Predictions of a model fitted to DFT (not simulated directly):

Q: What does ML-DFT (r2SCAN) give for Cr1 Nb1 O4 (Cmmm)?
A: The bulk modulus K is 230 GPa.

Q: What does ML-r2SCAN+rVV10 give for Nb5V3Se20 (Cm)?
A: The bulk modulus K is 38.0 GPa.

Q: What does ML-DFT (r2SCAN) give for MgTiIrPt (I-4m2)?
A: The bulk modulus K is 192 GPa.

Task: estimate the ML-DFT (r2SCAN) result for P2 Rh1 (P2$_1$/c).
Answer: bulk modulus K 178 GPa